Estimated by a model fitted to DFT

estimated r2SCAN+rVV10 predicts that orthorhombic BaTiO3(010) on a Bi2MgO6(100) substrate has a work per unit area to separate the interface into two free surfaces of 1.58 J m⁻². estimated r2SCAN+rVV10 gives Pd(001) on WSi-ended W5Si3(110) (W5Si3 structure) (remark: this method has passed no lab check, and failed one on pairs that react) a reversible work per unit area to separate the interface into two free surfaces of 4.78 J m⁻². estimated r2SCAN+rVV10 gives Ni3S2(21-31) on an As(0001) substrate a work per unit area to separate the interface into two free surfaces of 0.34 J m⁻². estimated r2SCAN+rVV10 predicts that Ccce AuSn4(110) on P4/mbm V3B2(100) has a work per unit area to separate the interface into two free surfaces of 3.02 J m⁻². estimated r2SCAN+rVV10 predicts that MgH2(100) on a RbLaS2(10-14) substrate has a work per unit area to separate the interface into two free surfaces of 0.59 J m⁻². estimated r2SCAN+rVV10 gives Zr3Al3C5(0001) on a hexagonal NbN(10-11) substrate a work per unit area to separate the interface into two free surfaces of 2.86 J m⁻². estimated r2SCAN+rVV10 predicts that Fdd2 Au2O3(110) on Pm-3m SrTiO3(110) has a work per unit area to separate the interface into two free surfaces of 1.99 J m⁻². estimated r2SCAN+rVV10 gives Ir(111) on a BaMoO4(101) substrate (remark: this method failed a lab check: work of separation) a work per unit area to separate the interface into two free surfaces of 0.78 J m⁻². estimated r2SCAN+rVV10 predicts that NbP(001) on a RuSb2(010) substrate (remark: this method failed a lab check: work of separation) has a work per unit area to separate the interface into two free surfaces of 2.69 J m⁻². estimated r2SCAN+rVV10 predicts that I4/mmm TiH2(101) on Fm-3m InTe(100) has a work per unit area to separate the interface into two free surfaces of 0.81 J m⁻². estimated r2SCAN+rVV10 predicts that Pm-3m Ni3Ge(100) on Fm-3m ZrC(100) has a work per unit area to separate the interface into two free surfaces of 3.67 J m⁻². estimated r2SCAN+rVV10 gives NbRh3(110) on a TaN(10-10) [P-62m] substrate a work per unit area to separate the interface into two free surfaces of 4.88 J m⁻². estimated r2SCAN+rVV10 gives CuAu(001) on a BaSrTi2O6(110) [perovskite (100)] substrate (remark: this method failed a lab check: work of separation) a work per unit area to separate the interface into two free surfaces of 2.19 J m⁻². estimated r2SCAN+rVV10 predicts that AuSn(10-10) on a RbHoSe2(10-11) substrate (remark: this method failed a lab check: work of separation) has a work per unit area to separate the interface into two free surfaces of 0.65 J m⁻². estimated r2SCAN+rVV10 gives P63/mmc Ru(10-10) on Pca21 ZrO2(100) (remark: this method failed a lab check: work of separation) a work per unit area to separate the interface into two free surfaces of 1.75 J m⁻². estimated r2SCAN+rVV10 predicts that Ni3Si(100) on an Os(10-10) substrate has a work per unit area to separate the interface into two free surfaces of 5.57 J m⁻².